Estimates for ideal, clean interfaces

## tetragonal CdZnTe₂ (100) [zincblende (110)] grown on rhombohedral Ca₂PI (101̄4)
surrogate r2SCAN+rVV10 results
work of separation: 0.6 J/m²